# Surrogate-model predictions for real and hypothetical materials

crystal & space group & case & method & κ-weighted median phonon relaxation time [ps] \\
\hline
HgBr2 & R-3m & at 300 K & ML-r²SCAN+rVV10 & 6 \\
Mg5Si2O8F2 & P21/c & at 300 K & ML-r2SCAN meta-GGA & 8 \\
Ba₂SeF₂ & P3̄m1 & at 300 K & ML-r²SCAN+rVV10 & 11 \\
Ba₃V₂O₇ & P2/m & at 300 K & ML-r²SCAN+U & 5 \\
SrAl(BO₃)F₂ & P6₃/m & at 300 K & ML-r2SCAN meta-GGA & 1.4 \\
CsYbO₂ & R3̄m & at 300 K & ML-r²SCAN+rVV10 & 11 \\
PtGeS₃ & C2/m & at 300 K & ML-r²SCAN+rVV10 & 25 \\
Nd2Ti3ZnFe4O16 & C2/m & at 300 K & ML-r²SCAN+U & 9 \\
Tb₂CdS₄ & Fd3̄m & at 300 K & ML-r2SCAN meta-GGA & 63 \\
CaBiOBr2F & P4/nmm & at 300 K & ML-r2SCAN meta-GGA & 5 \\
Mn3Zn2Ga10S20 & P-3c1 & at 300 K & ML-r²SCAN+rVV10 & 28 \\
CaSrZn₂F₈ & I4̄ & at 300 K & ML-r2SCAN meta-GGA & 2.7 \\